{"formula": "PtNiTeO6", "sg": "P42nm, No. 102", "xc": "ML-r²SCAN+U", "average sound velocity [km s⁻¹]": 3.70}
{"formula": "CuRhNiSb", "sg": "F-43m, No. 216", "xc": "ML-r2SCAN meta-GGA", "Θ_D [K]": 203}
{"formula": "Ni2In3 (0001) (P-3m1)/Sn2S3 (001) (Pnma)", "xc": "ML-r²SCAN+rVV10 with HSE06 band edges", "remark": "this method failed a lab check", "p-type Schottky barrier height [eV]": 0.84}
{"formula": "PdRuAg", "sg": "C2/m, No. 12", "xc": "ML-r2SCAN meta-GGA", "current spin polarisation P [%]": 11}